Surrogate-model predictions

According to ML-estimated r2SCAN+rVV10, a film of L12 VRh3 (110) on anti-ThCr2Si2-type Gd2BiO2 (103) has an ideal work of separation of 2.53 J m⁻².
At the ML-estimated r2SCAN+rVV10 level, a film of orthorhombic WP2 (010) on orthorhombic AlGaN2 (010) [wurtzite (10-10)] (remark: this method failed a lab check: work of separation) shows an ideal work of separation of 2.26 J m⁻².
According to ML-estimated r2SCAN+rVV10, P-3m1 MgAl2C2(0001) on P-3m1 MgBe2N2(0001) has an ideal work of separation of 0.53 J m⁻².
According to ML-estimated r2SCAN+rVV10, a film of face-centered cubic Al (110) on trigonal Ta2C (01-11) has an ideal work of separation of 3.14 J m⁻².
According to ML-estimated r2SCAN+rVV10, a film of CaF2-type NiSi2 (110) on hexagonal Hf (0001) has an ideal work of separation of 3.82 J m⁻².
According to ML-estimated r2SCAN+rVV10, a film of body-centered cubic W (110) on hexagonal Li3As (10-10) (remark: this method failed a lab check: work of separation) has an ideal work of separation of 1.45 J m⁻².
According to ML-estimated r2SCAN+rVV10, Im-3m Mo(110) on P4/mcc NbTe4(110) has an ideal work of separation of 2.31 J m⁻².
According to ML-estimated r2SCAN+rVV10, Fd-3m YRh2(100) on Fm-3m Au(111) has an ideal work of separation of 3.13 J m⁻².
According to ML-estimated r2SCAN+rVV10, Pnma CaH2(011) on C2/m As2Te3(001) has an ideal work of separation of 0.55 J m⁻².
According to ML-estimated r2SCAN+rVV10, a film of orthorhombic Pd3Te2 (021) on L12 PaIr3 (100) has an ideal work of separation of 2.84 J m⁻².
At the ML-estimated r2SCAN+rVV10 level, a film of tetragonal Zr9S2 (001) on tetragonal K2PdCl4 (001) (remark: this method failed a lab check: work of separation) shows an ideal work of separation of 1.77 J m⁻².
According to ML-estimated r2SCAN+rVV10, the Sr-terminated SrHfO3 (101) (orthorhombic perovskite type)/V (110) interface (remark: this method failed a lab check: a work of adhesion's change between two substrates) has an ideal work of separation of 1.73 J m⁻².
According to ML-estimated r2SCAN+rVV10, a film of trigonal ZrTe2 (0001) on TiAl3-type NbGa3 (101) has an ideal work of separation of 0.97 J m⁻².
According to ML-estimated r2SCAN+rVV10, I4/mcm Zr2Ni(110) on P-3m1 TiSe2(0001) has an ideal work of separation of 2.44 J m⁻².
According to ML-estimated r2SCAN+rVV10, a film of face-centered cubic Rh (111) on orthorhombic Sr2Si (010) (remark: this method failed a lab check: work of separation) has an ideal work of separation of 3.09 J m⁻².
At the ML-estimated r2SCAN+rVV10 level, a film of CaF2-type NiSi2 (110) on NaCl-type PaAs (100) shows an ideal work of separation of 1.85 J m⁻².
At the ML-estimated r2SCAN+rVV10 level, W(110) on Zr-ended CaZrO3(010) (orthorhombic perovskite structure) (remark: this method failed a lab check: a work of adhesion's change between two substrates) shows an ideal work of separation of 1.98 J m⁻².
According to ML-estimated r2SCAN+rVV10, a film of cubic HfN (100) on tetragonal Hf3Ge2 (100) has an ideal work of separation of 2.69 J m⁻².
At the ML-estimated r2SCAN+rVV10 level, a film of tetragonal TiGa3 (112) on cubic YB12 (110) shows an ideal work of separation of 3.03 J m⁻².
At the ML-estimated r2SCAN+rVV10 level, a film of Mn5Si3-type Ti5Si3 (10-10) on L12 NbRh3 (100) shows an ideal work of separation of 5.11 J m⁻².
At the ML-estimated r2SCAN+rVV10 level, a film of tetragonal Ta4N5 (100) on tetragonal TaAs (101) shows an ideal work of separation of 2.4 J m⁻².
According to ML-estimated r2SCAN+rVV10, a film of chalcopyrite CuInTe2 (110) on cubic SnTe (110) has an ideal work of separation of 0.63 J m⁻².
At the ML-estimated r2SCAN+rVV10 level, a film of Cu3Au-type HfIr3 (111) on half-Heusler NdPdBi (110) (remark: this method failed a lab check: work of separation) shows an ideal work of separation of 2.96 J m⁻².
According to ML-estimated r2SCAN+rVV10, a film of trigonal Ti6O (0001) on tetragonal Ta2Si (112) has an ideal work of separation of 4.93 J m⁻².
At the ML-estimated r2SCAN+rVV10 level, a film of orthorhombic Y4C5 (010) on hexagonal LaCu2 (10-11) shows an ideal work of separation of 2.23 J m⁻².
At the ML-estimated r2SCAN+rVV10 level, a film of tetragonal Pt2Si (101) on tetragonal Ni2B (110) shows an ideal work of separation of 4.2 J m⁻².
At the ML-estimated r2SCAN+rVV10 level, a film of bct In (101) on CsCl-type VTc (100) shows an ideal work of separation of 3.54 J m⁻².
At the ML-estimated r2SCAN+rVV10 level, a film of rhombohedral LiCoO2 (0001) on rhombohedral RbTbSe2 (10-14) shows an ideal work of separation of 0.86 J m⁻².
According to ML-estimated r2SCAN+rVV10, a film of delafossite PtCoO2 (11-20) on hexagonal GaN (10-10) (remark: this method failed a lab check: work of separation) has an ideal work of separation of 2.06 J m⁻².
At the ML-estimated r2SCAN+rVV10 level, a film of delafossite PtCoO2 (0001) on tetragonal Ta2Si (211) shows an ideal work of separation of 6.78 J m⁻².
At the ML-estimated r2SCAN+rVV10 level, the TiN (110) (rock salt type)/Cu3Au (111) interface (remark: this method has passed no lab check, and failed one on pairs that react) shows an ideal work of separation of 2.57 J m⁻².
According to ML-estimated r2SCAN+rVV10, Au(001) on Al-ended Ta2AlC(0001) (211 MAX structure) (remark: this method has passed no lab check, and failed one on pairs that react) has an ideal work of separation of 3.46 J m⁻².